Ti<sub>3</sub>Hf<sub>2</sub>Ge<sub>3</sub> (#193), (10-12) surface | ML-DFT (r2SCAN) | work function: 4.08 eV